# Learned estimates of DFT results for known or invented materials (not calculations)

formula & symmetry & case & functional & remark & result \\
\hline
palladium & Fm$\bar{3}$m, no. 225 & isolated Si solute atom & ML-r2SCAN meta-GGA & - & heat of solution ΔH$_{sol}$ from the pure element -1.83 eV \\
Ba3Ga4Si2 & P-3 & (2-1-12) surface & ML-r2SCAN meta-GGA & - & electron work function 3.06 eV \\
SrCa3Cl8 & Pm-3m & - & ML-r2SCAN+rVV10 & - & average LTC at 300 K excluding isotope scattering, from r2SCAN Boltzmann transport calculations 1.89 W m-1 K-1 \\
Be$_{3}$Mo on amorphous hafnium oxide & - & - & ML-r2SCAN meta-GGA & a learned potential made the glass; this method failed a lab check & Φ$_{m}$,eff 3.66 eV \\
amorphous Ge84Ta16 oxide & - & - & ML-r2SCAN+rVV10 & a learned potential made the glass & per-atom formation energy -1.95 eV atom⁻¹ \\
MoO$_{5}$Sn & Cc, no. 9 & - & ML-r2SCAN meta-GGA & - & modulus of rigidity (G) 47.3 GPa \\
La$_{4}$Si$_{7}$Sn$_{6}$ & Pmmm, no. 47 & - & ML-r2SCAN meta-GGA & - & predicted VBM–CBM gap 0.00 eV \\
crystalline NbPtC$_{2}$ on amorphous zirconia & - & - & ML-r2SCAN meta-GGA & a learned potential made the glass & unrelaxed work of separation 1.62 J/m^2 \\
C2/c Y2MoO6(100) on Cmcm Ta3N5(001) & - & - & ML-r2SCAN+rVV10 with HSE06 band edges & - & E$_{v}$(film) - E$_{v}$(substrate) -1.49 eV \\
Si$_{2}$WZr$_{2}$ & P4/mbm, no. 127 & - & ML-DFT (PBEsol) & - & room-temperature resistivity 30.2 micro-ohm cm \\
AgBBaSe$_{3}$ & C2/m, no. 12 & - & ML-HSE06 hybrid DFT & - & predicted VBM–CBM gap 1.61 eV \\
P6/mmm TaB2(10-12) on Pnnm CuSe2(101) & - & - & ML-r2SCAN+rVV10 & this method failed a lab check & work of separation 3.30 J/m^2 \\
CuF$_{6}$W$_{2}$ & P$\bar{1}$, no. 2 & - & ML-r2SCAN+rVV10 & - & m$_{e}$* 3.6 m_e \\
C10H10ClCrNO3 & P-1 & - & ML-HSE06 hybrid DFT & - & predicted VBM–CBM gap 3.78 eV \\
Sr(BrAl$_{4}$)$_{2}$·3H$_{2}$O(10$\bar{1}$4) & P6$_{3}$/m, no. 176 & from the bulk band edges & ML-r2SCAN meta-GGA & - & ionization potential 5.18 eV \\
AlO$_{6}$OsSb & P$\bar{3}$1c, no. 163 & - & ML-r2SCAN meta-GGA & - & static ε$_{r}$ 16.3 \\
MoS$_{6}$W$_{2}$ & Cmcm, no. 63 & - & ML-r2SCAN meta-GGA & - & m$_{e}$* 0.70 m_e \\
lithium sulfide (110) (Fm$\bar{3}$m) on calcium stannate (110) (Pm$\bar{3}$m) & - & - & ML-r2SCAN+rVV10 with HSE06 band edges & - & E$_{v}$(film) - E$_{v}$(substrate) 1.41 eV \\
amorphous Zr83Hf11Si6 oxynitride with 7% N & - & - & ML-r2SCAN+rVV10 & a learned potential made the glass & per-atom formation energy -3.48 eV atom⁻¹ \\
a-Ni$_{0.47}$Fe$_{0.22}$N$_{0.28}$H$_{0.03}$ (2.497 g/cc) & - & - & ML-r2SCAN+rVV10 & a learned potential made the glass & per-atom formation energy 0.20 eV atom⁻¹ \\
AsKNa$_{2}$O$_{4}$ & I$\bar{4}$2m, no. 121 & - & ML-r2SCAN meta-GGA & - & modulus of rigidity (G) 23.1 GPa \\
Ga$_{3}$In$_{3}$N$_{10}$Sn$_{2}$Th & P4/mbm, no. 127 & - & ML-HSE06 hybrid DFT & - & predicted VBM–CBM gap 1.48 eV \\
Y8NiAu2Ga & P2/m & - & ML-r2SCAN meta-GGA & - & plasma frequency 1.89 eV \\
beryllium telluride (110)–VZn$_{3}$ interface & - & - & ML-r2SCAN meta-GGA & - & interface energy E$_{int}$ 0.93 J/m^2 \\
amorphous La$_{0.79}$In$_{0.21}$ alloy & - & - & ML-r2SCAN with HSE06's shift & a learned potential made the glass; this method failed a lab check & predicted optical band gap (Tauc) 2.16 eV \\
CuF$_{10}$PbSr$_{2}$ & Fddd, no. 70 & - & ML-r2SCAN meta-GGA & - & hole effective mass 25.7 m_e \\
C$_{4}$H$_{5}$CoF$_{9}$ & R3, no. 146 & - & ML-r2SCAN+rVV10 & - & formation energy from the elements -1.31 eV atom⁻¹ \\
amorphous B69C31 at 2.836 g/cm³ & - & - & ML-r2SCAN+rVV10 & a learned potential made the glass & tensile modulus 502 GPa \\
a-Zr$_{0.78}$Ge$_{0.12}$Ba$_{0.1}$O$_{1.9}$ & - & - & ML-r2SCAN with HSE06's shift & a learned potential made the glass; this method failed a lab check & predicted optical band gap (Tauc) 5.19 eV \\
FeRu$_{7}$(01$\bar{1}$2) & R$\bar{3}$m, no. 166 & - & an ML model of the study of adsorption in HSE06+D4 (starting from r2SCAN's structures) & - & adsorption energy E$_{ads}$ of OH calculated using HSE06 with the D4 dispersion correction -0.57 eV \\
silicon (111)–FeCo$_{2}$Ga interface, with segregated Ge & - & - & ML-r2SCAN meta-GGA & - & interface energy E$_{int}$ 1.30 J/m^2 \\
Tc$_{2}$Te$_{2}$Tl(103) & I4/mmm, no. 139 & - & ML-r2SCAN meta-GGA & - & electron work function 4.20 eV \\